Surrogate-model predictions

Task: estimate the ML-predicted r2SCAN+rVV10 result for P6/mmm CoSn(0001) on Fm-3m Pd(111).
Answer: work of separation 3.73 J/m²

Q: What does ML-predicted r2SCAN+rVV10 give for PrHg(100) (Pm-3m) on a Sm2O2Se(01-11) (P-3m1) substrate (remark: this method failed a lab check: work of separation)?
A: The work of separation is 2.01 J/m².

Q: What does ML-predicted r2SCAN+rVV10 give for TaC(100) (Fm-3m) on a CaTe(100) (Fm-3m) substrate (remark: this method failed a lab check: work of separation)?
A: The work of separation is 0.65 J/m².

Q: What does ML-predicted r2SCAN+rVV10 give for W(111) (Im-3m) on a Ta2C(0001) (P-3m1) substrate?
A: The work of separation is 5.05 J/m².

Q: What does ML-predicted r2SCAN+rVV10 give for Nb5Ge3(110) (I4/mcm) on an InSe(0001) (P6_3/mmc) substrate (remark: this method failed a lab check: work of separation)?
A: The work of separation is 1.82 J/m².

Q: What does ML-predicted r2SCAN+rVV10 give for TaGe2(10-10) (P6_222) on a BaTiO3(11-20) (R3m) substrate (remark: this method failed a lab check: work of separation)?
A: The work of separation is 1.68 J/m².

Task: estimate the ML-predicted r2SCAN+rVV10 result for P4/mbm Hf3Si2(110) on Pm-3m Ni3Ge(110).
Answer: work of separation 5.55 J/m²

Q: What does ML-predicted r2SCAN+rVV10 give for TbZn(110) (Pm-3m) on an AgSbF6(110) (Ia-3) substrate (remark: this method failed a lab check: work of separation)?
A: The work of separation is 4.06 J/m².

Q: What does ML-predicted r2SCAN+rVV10 give for SrRuO3(100) (Pnma) on a KBr(110) (Fm-3m) substrate (remark: this method failed a lab check: work of separation)?
A: The work of separation is 0.53 J/m².

Q: What does ML-predicted r2SCAN+rVV10 give for Pd3S(110) (Cmcm) on a Zr3GeO8(101) (I-42m) substrate (remark: this method failed a lab check: work of separation)?
A: The work of separation is 1.31 J/m².

Q: What does ML-predicted r2SCAN+rVV10 give for Pm-3m SrHg(111) on P6/mmm YCo5(0001)?
A: The work of separation is 2.48 J/m².

Task: estimate the ML-predicted r2SCAN+rVV10 result for Bi4O7(010) (P-1) on a RbLaSe2(0001) (R-3m) substrate.
Answer: work of separation 0.78 J/m²

Q: What does ML-predicted r2SCAN+rVV10 give for InTe(100) (Fm-3m) on a MoP(0001) (P-6m2) substrate?
A: The work of separation is 2.86 J/m².

Q: What does ML-predicted r2SCAN+rVV10 give for P63/mmc Er(0001) on Fm-3m NbN(100)?
A: The work of separation is 3 J/m².

Task: estimate the ML-predicted r2SCAN+rVV10 result for Pm-3m HfIr3(111) on P3121 IrGe4(0001).
Answer: work of separation 3.61 J/m²

Q: What does ML-predicted r2SCAN+rVV10 give for Ni3C(10-14) (R-3c) on a W2B(101) (I4/mcm) substrate?
A: The work of separation is 5.73 J/m².

Task: estimate the ML-predicted r2SCAN+rVV10 result for Fm-3m ScSb(100) on P-3m1 SrZn2P2(10-11) (remark: this method failed a lab check: work of separation).
Answer: work of separation 0.78 J/m²

Task: estimate the ML-predicted r2SCAN+rVV10 result for Zr2Ni(211) (I4/mcm) on a HfIr3(100) (Pm-3m) substrate.
Answer: work of separation 5.64 J/m²

Task: estimate the ML-predicted r2SCAN+rVV10 result for ThP(100) (Fm-3m) on a C(0001) (P6_3/mmc) substrate.
Answer: work of separation 0.39 J/m²

Q: What does ML-predicted r2SCAN+rVV10 give for TiAl3(112) (I4/mmm) on an Y2C(0001) (R-3m) substrate?
A: The work of separation is 2.48 J/m².

Task: estimate the ML-predicted r2SCAN+rVV10 result for RbLuO2(0001) (R-3m) on an OsSb2(110) (Pnnm) substrate.
Answer: work of separation 0.46 J/m²

Task: estimate the ML-predicted r2SCAN+rVV10 result for TiAl3(101) (I4/mmm) on a TiSi2(010) (Cmcm) substrate.
Answer: work of separation 3.41 J/m²

Q: What does ML-predicted r2SCAN+rVV10 give for TbAs(100) (Fm-3m) on a KSnAs(10-10) (P6_3mc) substrate (remark: this method failed a lab check: work of separation)?
A: The work of separation is 0.75 J/m².

Task: estimate the ML-predicted r2SCAN+rVV10 result for P6/mmm MgB2(10-10) on Pnnm Zr2Se(010).
Answer: work of separation 4.5 J/m²

Q: What does ML-predicted r2SCAN+rVV10 give for Pm-3m ZrRh3(111) on Fm-3m Co(111)?
A: The work of separation is 4.14 J/m².

Task: estimate the ML-predicted r2SCAN+rVV10 result for Co2FeAl(110) (Fm-3m) on an IrO2(100) (P4_2/mnm) substrate.
Answer: work of separation 3.24 J/m²

Q: What does ML-predicted r2SCAN+rVV10 give for SmRh(111) (Pm-3m) on a WSe2(0001) (P6_3/mmc) substrate (remark: this method failed a lab check: work of separation)?
A: The work of separation is 1.16 J/m².

Q: What does ML-predicted r2SCAN+rVV10 give for Pm-3m NiAl(110) on P6/mmm LaGa2(10-11)?
A: The work of separation is 2.2 J/m².

Task: estimate the ML-predicted r2SCAN+rVV10 result for CaI2(0001) (P-3m1) on an OsAl2(001) (I4/mmm) substrate.
Answer: work of separation 0.22 J/m²

Task: estimate the ML-predicted r2SCAN+rVV10 result for IrAs3(110) (Im-3) on a KCl(100) (Fm-3m) substrate.
Answer: work of separation 0.44 J/m²

Task: estimate the ML-predicted r2SCAN+rVV10 result for HfIr3(100) (Pm-3m) on a NiGe(011) (Pnma) substrate.
Answer: work of separation 4.06 J/m²

Q: What does ML-predicted r2SCAN+rVV10 give for I-42d AgInTe2(110) on P42/mnm SnO2(100)?
A: The work of separation is 0.68 J/m².